# Machine-learning estimates for possibly hypothetical materials

ML-r2SCAN run on FeZn13Hf in P63/mmc, No. 194 finished: predicted bandgap energy = 0.0 eV
ML-r2SCAN run on ZnRuZr in P-62m, No. 189 finished: predicted bandgap energy = 0.0 eV
ML-r2SCAN run on ZrTaO4 in I41md finished: predicted bandgap energy = 0.0 eV
ML-r2SCAN run on SrAu5Si2 in Immm finished: predicted bandgap energy = 0.0 eV
ML-B3LYP run on La32O47Se in Fm-3m finished: predicted bandgap energy = 4.9 eV
ML-rev-vdW-DF2 run on In6Se2S3O4 in Cm, No. 8 finished: predicted bandgap energy = 0.5 eV
ML-r2SCAN run on MoPd4Pt4 in P-31m finished: predicted bandgap energy = 0.0 eV
ML-r2SCAN run on In4IrRhY2 in Amm2, No. 38 finished: predicted bandgap energy = 0.0 eV